Machine-learning estimates, not calculations

ML-predicted DFT-HSE06 run on tetragonal tin(II) oxide, diffusion of interstitial Cr, +3 charge state finished: migration barrier = 0.99 eV
ML-estimated DFT-r2SCAN run on 4H-carborundum, vacancy-mediated In diffusion on the Si sublattice, neutral finished: migration barrier = 5.82 eV
ML-estimated DFT-r2SCAN run on zincblende zinc telluride, diffusion of interstitial Ta, +1 charge state finished: migration barrier = 1.28 eV